Machine-learning estimates, not calculations

Crystal  Space group  Case  Functional  Result
wurtzite AlN  P63mc  O on the N sublattice directly beside a single Na interstitial  surrogate HSE06  binding energy of the pair in charge state +2 -0.67 eV
wurtzite ZnO  P63mc  Be_Zn substitutional defect and substitutional N on the O site on neighbouring sites  ML-HSE06  energy released by the reaction Be_Zn(0) + N_O(+3) → Be_Zn–N_O(+3) 1.08 eV
ZB GaAs  -  Sn-on-Ga substitution in the first coordination shell of Li substituting for Ga  ML-HSE06  binding energy for Li_Ga(-2) + Sn_Ga(+1) → Li_Ga–Sn_Ga(-1) 0.6 eV
3C-SiC  F-43m  Zr_Si substitutional defect next to the Bi-on-Si substitution  ML-predicted HSE06  neutral-state association energy -0.06 eV
Si-I  -  Cr_i-Si_i complex  estimated HSE06  stabilization energy of the pair in Cr_i(+1) + Si_i(0) → Cr_i–Si_i(+1) 1.56 eV
monoclinic HfO2  -  single Al atom replacing Hf paired with Fe substituting for Hf at nearest-neighbour distance  ML-predicted HSE06  energy gain upon Al_Hf(-1) + Fe_Hf(0) → Al_Hf–Fe_Hf(-1) 0.37 eV
alpha-Al2O3  -  phosphorus on the oxygen site next to a fluorine atom at an interstitial site  ML-predicted HSE06  binding energy (positive if they attract) (P_O(+4) + F_i(0) → P_O–F_i(+4)) 3.54 eV
germanium  -  O_i-O_i complex  surrogate HSE06  binding energy (positive if they attract) (Fermi level at mid-gap) 0.6 eV